Output of a DFT surrogate for known or invented materials (not simulated directly):

We ran ML-r²SCAN+rVV10 on a (213̄1) slab of Ni₂As₂O₇ (nickel diarsenate) (space group P3̄) and found that its γ_surf is 0.98 J/m².